# Properties predicted by machine learning for real and hypothetical materials (not calculations)

Q: What does ML-r2SCAN+rVV10 with HSE06 band edges give for Pnma LaFeO3(100) on Fm-3m KH(110)?
A: The hole barrier from the film into the substrate is -0.13 eV.